Estimates, from a fitted model

Columns: ML-estimated thermal conductivity κ [W/(m K)]; ML-estimated shear modulus [gigapascals]; ML-estimated Debye temperature Θ_D [kelvins]
C6Br6, 2.70 6.4 168
CaMn4Sn8, 6.7 33 250
Nd0.8Yb1.2Si2O7, 3.51 62 464
Gd2.96Pb0.04Fe5O12 (space group Ia-3d), 4.67 70 496
KAlS2, 2.34 12 262
Zr6MnTe2 (space group P-62m), 8.5 59 294
Mg2Ge0.27Sn0.73, 3.76 36 376
LiCaP, 5.1 43 495
CrGe2, 3.87 90 467
HfTi2O6, 3.40 90 559
CaCd2Bi2, 1.30 16 156
KCaF3 (space group Pm-3m), 4.36 28 419
CaGeMgO4, 3.68 50 525
AsBa2F18Ga2H3, 1.21 16 271
Cd4MnS5, 3.92 17 214
Ba3ScBr9, 0.60 11 164